# ML estimates for materials that may not exist (not first-principles results)

ML-r2SCAN+rVV10 predicts that a-B0.943N0.057:H (13 at.% H, density 1.824 g/cm³) (remark: a learned potential made the glass) has a Young's modulus of 179 GPa.
ML-RPBE gives the orthorhombic ordered AuSn0.5Ge0.5 (111) surface [No. 59] an adsorption energy of H by RPBE of 0.21 eV.
ML-HSE06 + SOC gives the interface of Hg0.3125Zn0.6875Te with Hg0.5Cd0.5Se (substrate: GaSb(001)) (remark: this method failed a lab check) a hole barrier from the first layer into the second of 0.62 eV.
ML-HSE06 predicts that monoclinic CdMnTi(HgO4)3 [No. 9] has an electronic permittivity of 5.48.
ML-r2SCAN gives cubic molybdenum zirconium germanide (MoZrGe) [No. 227] a predicted band gap of 0.00 eV.
ML-r2SCAN predicts that monoclinic Zn2Se3O8 [No. 15] has an electronic permittivity of 3.47.
ML-HSE06 + SOC gives the interface of In0.75Ga0.25As with Hg0.0625Cd0.9375S (substrate: InP(001)) (remark: this method failed a lab check) a hole barrier from the first layer into the second of 1.33 eV.
an ML model of a dielectric-dependent hybrid + SOC predicts that the interface of β-Al0.25Ga1.75O3 with β-Al1.25In0.25Ga0.5O3 (substrate: β-Al0.5In0.25Ga1.25O3(001)) (remark: this method failed a lab check) has an electron barrier from the first layer into the second of 0.47 eV.
ML-r2SCAN+rVV10 gives a-Ba12.8Ti12.4W9.3O65.5 (remark: a learned potential made the glass) a density of 5.26 g/cm³.
ML-r2SCAN predicts that monoclinic tantalum vanadium nitride (Ta16V16N3) [No. 11] has a formation energy of -0.30 eV per atom.
ML-r2SCAN with HSE06 band edges gives 3C-SiC (110) contacted by trinickel silicide (remark: this method failed a lab check) an electron barrier of 0.64 eV.
ML-r2SCAN+rVV10 with HSE06 band edges predicts that the R-3m Bi3Se4 (0001)/I-42d magnesium germanium phosphide (110) contact (remark: this method failed a lab check) has an electron barrier of 1.06 eV.
ML-r2SCAN gives the interface between triiron aluminide and amorphous zirconia (remark: a learned potential made the glass; this method failed a lab check) an effective work function of 4.00 eV.
ML-r2SCAN gives rhombohedral Hf-Ta-Re compound Hf2TaRe3 [No. 166] (remark: without LO-TO splitting) a highest zone-center phonon of 277 cm⁻¹.
ML-r2SCAN+rVV10 predicts that triclinic gadolinium sulfide (GdS2) [No. 1] has an electron effective mass of 0.47 electron masses.
ML-r2SCAN gives the tetragonal Ca6Gd2Si8Ni7Rh8 (001) surface [No. 99] a surface energy of 0.70 J/m².